Output of a DFT surrogate for materials that may not exist (not first-principles results):

Task: estimate the ML-r²SCAN result for Mg and Zn on each other's sites in MgZn7Te8 (space group F-43m) (charge: 0).
Answer: total energy change on exchanging the positions of two nearby atoms -0.1 eV

Q: What does ML-HSE06+SOC give for Zn0.25Mg0.75S0.625Te0.375/MgS0.25Se0.75 on InP(001) (remark: this method failed a lab check)?
A: The conduction-band edge of MgS0.25Se0.75 above that of Zn0.25Mg0.75S0.625Te0.375 is 0.0 eV.